Properties predicted by machine learning:

ML-r²SCAN run on intermetallic ThNi₅ (Im3̄) finished: Drude plasma energy ħΩ_p = 3.03 eV
ML-r²SCAN+rVV10 run on intermetallic Ba₂AgSn₂ (C2/m) finished: Drude plasma energy ħΩ_p = 2.13 eV
ML-r²SCAN run on Pt11Ge6 (Amm2) finished: Drude plasma energy ħΩ_p = 3.30 eV
ML-r²SCAN run on La8PdCu2 (C2/m) finished: Drude plasma energy ħΩ_p = 2.32 eV
ML-r²SCAN, from the Fermi surface run on Sn₃Ga₂Y₂Ba₂As₃ (Pnma) finished: average unscreened plasma frequency = 2.45 eV
ML-r²SCAN run on Pt2Cd (Fd-3m) finished: Drude plasma energy ħΩ_p = 5.12 eV
ML-r²SCAN run on La6AgIn3 (P21/m) finished: Drude plasma energy ħΩ_p = 1.52 eV
ML-r²SCAN run on nickel palladium gallium silicide (Ni₂Pd₄GaSi₅) (P2₁) finished: plasma energy ħω_p (r2SCAN) = 3.64 eV
ML-r²SCAN run on intermetallic TiAg₄ (I4/m) finished: Drude plasma energy ħΩ_p = 2.85 eV
ML-r²SCAN run on Au₆Ga₂Zn₆Al₂La₃Ca (R3m) finished: Drude plasma energy ħΩ_p = 3.83 eV
ML-r²SCAN run on Ca5Mg2Ga2 (Cmce) finished: Drude plasma energy ħΩ_p = 2.86 eV
ML-r²SCAN run on AgMg₈SrBaS₈ (C2/m) finished: Drude plasma energy ħΩ_p = 1.69 eV